a-Ta$_{0.45}$Hf$_{0.39}$Ti$_{0.16}$O$_{2.23}$; ML-r2SCAN with HSE06's shift (remark: a learned potential made the glass; this method failed a lab check); predicted Tauc band gap 4.5 eV
amorphous Ge15Si15Se49Sc21; ML-r2SCAN+rVV10 (remark: a learned potential made the glass); mass density (ρ) 4.0 g/cm3
La2CuInS5 in Pmn21, at 300 K; ML-r2SCAN+rVV10; monoisotopic lattice thermal conductivity 1.4 W/m-K
monoclinic MoNiMg$_{2}$O$_{6}$ in P2$_{1}$/c, #14; ML-r2SCAN+U; shear modulus G 81 GPa
CaAg2RhF8 in P2/m; ML-r2SCAN; Drude plasma energy ħΩ_p 0.8 eV
a-Ti$_{2}$Al$_{2}$O$_{7}$ on a SiGe substrate; ML-r2SCAN with hybrid band edges (remark: a learned potential made the glass; this method failed a lab check); conduction band offset (Ti$_{2}$Al$_{2}$O$_{7}$ relative to SiGe) 0.9 eV
a-Al$_{0.62}$Zr$_{0.26}$Ti$_{0.07}$Hf$_{0.05}$O$_{1.69}$; ML-r2SCAN with HSE06's shift (remark: a learned potential made the glass; this method failed a lab check); predicted Tauc band gap 4.5 eV
tetragonal NbAuMnS$_{4}$ in I$\bar{4}$2m, #121; ML-r2SCAN; α$_{V}$/3 at 300 K 10 ppm/K
orthorhombic Zn$_{3}$Cu$_{9}$Ca$_{2}$ in C222, #21; ML-r2SCAN; shear modulus G 35 GPa
I4/mcm SrS2(100) on Cmcm InI(010); ML-r2SCAN+rVV10 (remark: this method failed a lab check); interfacial work of separation 0.5 J/m²
triclinic Ni$_{3}$Tc$_{4}$In$_{5}$O$_{19}$ in P1, #1; ML-r2SCAN; predicted bandgap 0.3 eV
triclinic TiGeMoO$_{6}$ in P1, #1; ML-r2SCANh; electronic dielectric constant 5.9